Surrogate-model predictions

{"compound": "P4/nmm PaAs2(001) on Fd-3m LaPt2(100)", "method": "ML-estimated r²SCAN+rVV10", "separation work [J m-2]": 2.2}
{"compound": "hexagonal Ru(10-11) on B2 HoRh(100)", "method": "ML-estimated r²SCAN+rVV10", "separation work [J m-2]": 4.61}
{"compound": "tetragonal Ta2Ni(110) on cubic LuPd(110)", "method": "ML-estimated r²SCAN+rVV10", "separation work [J m-2]": 3.47}
{"compound": "cubic ZrMo2(100) on TaN(10-11) [P-62m]", "method": "ML-estimated r²SCAN+rVV10", "separation work [J m-2]": 4.25}
{"compound": "fcc Pb(111) on orthorhombic W2C(101)", "method": "ML-estimated r²SCAN+rVV10", "separation work [J m-2]": 2.62}
{"compound": "P6/mmm NbB2(11-20) on I4/mcm Mo5Ge3(101)", "method": "ML-estimated r²SCAN+rVV10", "separation work [J m-2]": 4}
{"compound": "β-Mo2N(101) on cubic HfRu(110)", "method": "ML-estimated r²SCAN+rVV10", "separation work [J m-2]": 4.68}
{"compound": "hexagonal ZrB2(0001) on cubic LaCd(100)", "method": "ML-estimated r²SCAN+rVV10", "separation work [J m-2]": 3.87}
{"compound": "Bi(0001)–V2C(111) (ζ-Fe2N structure) interface", "method": "ML-estimated r²SCAN+rVV10", "remark": "this method has passed no lab check, and failed one on pairs that react", "ideal work of separation (W_sep) [J m-2]": 1.68}
{"compound": "tetragonal SrGa4(101) on orthorhombic ScAlO3(001)", "method": "ML-estimated r²SCAN+rVV10", "remark": "this method failed a lab check: work of separation", "separation work [J m-2]": 0.88}
{"compound": "cubic AlSb(110) on cubic CuI(110)", "method": "ML-estimated r²SCAN+rVV10", "separation work [J m-2]": 0.88}
{"compound": "hexagonal V2AlC(0001) on trigonal ZrSe2(0001)", "method": "ML-estimated r²SCAN+rVV10", "remark": "this method failed a lab check: work of separation", "separation work [J m-2]": 2.02}
{"compound": "P-31m PbSb2O6(10-11) on I4/m Ga2Te5(100)", "method": "ML-estimated r²SCAN+rVV10", "separation work [J m-2]": 0.36}
{"compound": "CuZn(110)–Bi2O3(−101) (bismite structure) interface", "method": "ML-estimated r²SCAN+rVV10", "remark": "this method failed a lab check: a work of adhesion's change between two substrates", "ideal work of separation (W_sep) [J m-2]": 0.82}
{"compound": "Fm-3m NiO(100) on P42/mnm GeO2(100)", "method": "ML-estimated r²SCAN+rVV10", "separation work [J m-2]": 1.05}
{"compound": "Ca(111)–MgTiO3(10−14) (ilmenite structure) interface", "method": "ML-estimated r²SCAN+rVV10", "remark": "this method failed a lab check: a work of adhesion's change between two substrates", "ideal work of separation (W_sep) [J m-2]": 1.32}
{"compound": "hexagonal CuS(0001) on antifluorite K2Te(111)", "method": "ML-estimated r²SCAN+rVV10", "remark": "this method failed a lab check: work of separation", "separation work [J m-2]": 0.42}
{"compound": "tetragonal MoO2(001) on cubic Mo3Si(100)", "method": "ML-estimated r²SCAN+rVV10", "separation work [J m-2]": 3.38}
{"compound": "hexagonal Zn(10-10) on B2 HoMg(110)", "method": "ML-estimated r²SCAN+rVV10", "separation work [J m-2]": 2.12}
{"compound": "cuprite Cu2O(110) on cubic InAs(100)", "method": "ML-estimated r²SCAN+rVV10", "separation work [J m-2]": 1.76}
{"compound": "monoclinic Ca3V2O8(201) on tetragonal Cu2HgGeS4(103)", "method": "ML-estimated r²SCAN+rVV10", "separation work [J m-2]": 0.77}
{"compound": "hexagonal HfB2(10-11) on hexagonal Zr(10-11)", "method": "ML-estimated r²SCAN+rVV10", "separation work [J m-2]": 4.17}
{"compound": "hexagonal MgB2(10-11) on hexagonal BaNiO3(10-10)", "method": "ML-estimated r²SCAN+rVV10", "remark": "this method failed a lab check: work of separation", "separation work [J m-2]": 1.7}
{"compound": "monoclinic Ni3Sn4(100) on tetragonal ZnCN2(110)", "method": "ML-estimated r²SCAN+rVV10", "remark": "this method failed a lab check: work of separation", "separation work [J m-2]": 1.1}